Surrogate-model predictions

elemental silicon-I, Be–Au defect pair (Be_i–Au_Si)
functional: ML-estimated hybrid DFT (HSE06)
binding energy for neutral pair from neutral constituents (energy cost of separating the pair): 1.34 eV

MgO (Fm-3m), B on Mg's site next to Nb on Mg's site
functional: estimated hybrid DFT (HSE06)
binding energy for (B_Mg–Nb_Mg)^•• from B_Mg^• + Nb_Mg^• (energy cost of separating the pair): 0.5 eV

gallium(III) antimonide-I, Zn–Hf defect pair (Zn_Ga–Hf_Ga)
functional: ML-hybrid DFT (HSE06)
binding energy for (Hf_Ga–Zn_Ga)^× from Hf_Ga^• + Zn_Ga′ (energy cost of separating the pair): 0.25 eV

CuAu-type In0.5Ga0.5As, Zr–Na defect pair (Zr_Ga–Na_Ga), an ordered alloy
functional: surrogate hybrid DFT (HSE06)
binding energy for neutral pair from neutral constituents (energy cost of separating the pair): 0.92 eV

wurtzite zinc monoxide (#186), Be–Ag defect pair (Be_Zn–Ag_Zn)
functional: ML-predicted hybrid DFT (HSE06)
remark: shallow levels aren't counted
transition level ε(+1/0) measured from the VBM: 0.28 eV

wurtzite gallium mononitride (#186), Y–P defect pair (Y_Ga–P_N)
functional: ML-hybrid DFT (HSE06)
binding energy for neutral pair from neutral constituents (energy cost of separating the pair): -0.44 eV

ordered Hf0.5Zr0.5O2 (#7), vacancy–Al defect pair (V_Hf–Al_Hf), an ordered alloy
functional: ML-estimated hybrid DFT (HSE06)
binding energy for (Al_Hf–V_Hf)′ from Al_Hf′ + V_Hf^× (energy cost of separating the pair): 0.96 eV

zinc-blende Si0.5Ge0.5, Cu–Pd defect pair (Cu_i–Pd_Si), an ordered alloy
functional: estimated hybrid DFT (HSE06)
remark: shallow levels aren't counted
transition level ε(+1/0) measured down from the CBM: 0.88 eV

aluminum(III) oxide (Al2O3) (#167), Mo hopping between interstitial positions, corundum, net charge +4
functional: ML-estimated DFT (r2SCAN)
migration barrier: 3.79 eV

monoclinic zirconium(IV) oxide (#14), Sn–N defect pair (Sn_Zr–N_O)
functional: ML-estimated hybrid DFT (HSE06)
remark: shallow levels aren't counted
transition level ε(+3/+2) measured from the VBM: 1.7 eV

yttrium aluminium garnet (Y3Al5O12) (#230), Cr hopping between interstitial positions, garnet, singly positive
functional: estimated DFT (r2SCAN)
migration barrier: 0.62 eV

ceria (CeO2) (Fm-3m), Ca on Ce's site next to interstitial vanadium (V, which isn't a vacancy)
functional: ML-estimated hybrid DFT (HSE06)
remark: shallow levels aren't counted
transition level ε(+1/0) measured down from the CBM: 0.84 eV

germanium (Ge) (#227), Cd hopping between interstitial positions, diamond-cubic, net charge 0
functional: ML-predicted hybrid DFT (HSE06)
migration barrier: 0.84 eV

bixbyite scandium sesquioxide, Fe–Si defect pair (Fe_i–Si_Sc)
functional: ML-predicted hybrid DFT (HSE06)
binding energy for E_F at the CBM (energy cost of separating the pair): 1.08 eV

CaF2 (Fm-3m), Si migration by the interstitial mechanism, fluorite-type, charge 0
functional: estimated hybrid DFT (HSE06)
migration barrier: 0.78 eV

4H-carborundum, F–Al defect pair (F_C–Al_C)
functional: estimated hybrid DFT (HSE06)
binding energy for E_F at the VBM (energy cost of separating the pair): -0.19 eV

molybdenite (moly disulfide) (#194), Si–Ba defect pair (Si_Mo–Ba_Mo)
functional: ML-hybrid DFT (HSE06)
binding energy for (Ba_Mo–Si_Mo)′ from Ba_Mo^× + Si_Mo′ (energy cost of separating the pair): 1.52 eV

cubic Y2O3 (Ia-3), vacancy of Y next to interstitial Mn
functional: surrogate hybrid DFT (HSE06)
binding energy for neutral pair from neutral constituents (energy cost of separating the pair): 7.31 eV

α-quartz SiO2 (P3221), interstitial H next to interstitial K
functional: ML-hybrid DFT (HSE06)
binding energy for (H_i–K_i)′′ from H_i′ + K_i′ (energy cost of separating the pair): -0.38 eV

nickel disilicide (NiSi2) (#225), Ni-vacancy-assisted migration of Ni-site W, fluorite-type
functional: ML-predicted DFT (r2SCAN)
migration barrier: 3.24 eV

h-boron nitride (#194), Se–Be defect pair (Se_N–Be_B)
functional: estimated hybrid DFT (HSE06)
binding energy for neutral pair from neutral constituents (energy cost of separating the pair): 5.99 eV

lithium metatantalate (LiTaO3) (#161), Au hopping between interstitial positions, rhombohedral, singly positive
functional: ML-estimated hybrid DFT (HSE06)
migration barrier: 0.9 eV

wurtzite AlN (P63mc), Be on Al's site next to Fe on Al's site
functional: estimated hybrid DFT (HSE06)
remark: shallow levels aren't counted
transition level ε(0/−1) measured down from the CBM: 4.41 eV

boron monoarsenide (BAs) (#216), Be hopping between interstitial positions, zinc-blende, doubly positive
functional: surrogate hybrid DFT (HSE06)
migration barrier: 1.34 eV

2H-tungsten(IV) sulfide (#194), vacancy–Na defect pair (V_S–Na_W)
functional: estimated hybrid DFT (HSE06)
remark: shallow levels aren't counted
transition level ε(−2/−3) measured from the VBM: 1.3 eV

argutite (germanium(IV) oxide), H–Be defect pair (H_i–Be_i)
functional: ML-estimated hybrid DFT (HSE06)
binding energy for E_F at midgap (energy cost of separating the pair): -0.56 eV

carbon (C) (#227), C-vacancy-assisted migration of C-site S, diamond-cubic, singly positive
functional: surrogate DFT (r2SCAN)
migration barrier: 7.69 eV

hafnium(IV) oxide (HfO2) (#29), C hopping between interstitial positions, polar orthorhombic, doubly positive
functional: estimated hybrid DFT (HSE06)
migration barrier: 1.19 eV

zirconium(IV) silicate (ZrSiO4) (#141), Sr–C defect pair (Sr_Zr–C_Zr)
functional: surrogate hybrid DFT (HSE06)
remark: shallow levels aren't counted
transition level ε(0/−1) measured down from the CBM: 5.01 eV

bixbyite diindium trioxide (#206), Cu–Y defect pair (Cu_i–Y_In)
functional: estimated hybrid DFT (HSE06)
remark: shallow levels aren't counted
transition level ε(+3/+2) measured from the VBM: 0.27 eV

monoclinic gallium sesquioxide, vacancy–P defect pair (V_O–P_O)
functional: estimated hybrid DFT (HSE06)
binding energy for E_F at midgap (energy cost of separating the pair): 0.61 eV

titanium(IV) oxide (TiO2) (#136), Si hopping between interstitial positions, rutile, net charge 0
functional: ML-estimated DFT (r2SCAN)
migration barrier: 1.03 eV